These calculated values have been blurred a little, so none is exact

Task: estimate the approximate HSE06 hybrid DFT result for migration of the chlorine interstitial in hexagonal La2O3 (singly negative) (remark: In r2SCAN a form with the displaced host atom further from the guest, or the host further rearranged, lies up to 0.4 eV below the lowest compact form).
Answer: barrier to migration along the (0 0 1) plane 0.68 eV

Q: What does approximate r2SCAN meta-GGA give for migration of the tin interstitial in hexagonal BN (net charge 0, unpaired electrons: 2)?
A: The barrier to migration along the (0 0 1) plane is 0.11 eV.

Q: What does approximate r2SCAN meta-GGA give for Ga migration by the interstitial mechanism in Si [Fd-3m] (diamond-cubic, charge +1)?
A: The 3D migration barrier is 1.15 eV.

Q: What does approximate r2SCAN meta-GGA give for hafnium-vacancy-assisted migration of hafnium-site titanium in polar orthorhombic HfO2 (net charge -4)?
A: The migration barrier height along [0 0 1] is 2.32 eV.